Estimates, from a fitted model

For each compound: ML-estimated band-gap energy [electron-volts]; ML-estimated thermal conductivity k [W/(cm K)]; ML-estimated Debye temperature Θ_D [K]
Cd$_{0.9}$Ga$_{0.1}$O 2.65, 0.0449, 330
Cs$_{0.04}$Rb$_{0.96}$NdP$_4$O$_{12}$ 7.30, 0.0169, 400
Ba$_2$LaNdTe$_5$ 1.37, 0.0063, 170
NaErSn$_2$Se$_6$ 1.48, 0.0079, 180
BaB1.95Er0.05S4 3.49, 0.0155, 270
CdS0.07Te0.93 1.46, 0.0252, 160
Y$_3$AlS$_6$ 3.09, 0.0188, 330
V$_2$S$_{2.55}$Se$_{0.45}$O$_{12}$ 2.27, 0.0282, 440
Rb$_4$Fe$_4$P$_{19}$ 0.87, 0.0351, 350
In$_{0.1}$Ga$_{0.9}$P 2.24, 0.239, 420
Cr0.25Ga0.75GeTe3 0.61, 0.0102, 180
Sr2NdNbO6 3.88, 0.0182, 420
Lu0.75Sc0.25SbO4 4.12, 0.0442, 440
WSe$_{1.45}$Te$_{0.55}$ 1.41, 0.139, 220
Mo$_3$I$_{10}$S$_7$Se$_2$ 1.36, 0.0097, 140
ZnGe2P2 1.35, 0.079, 400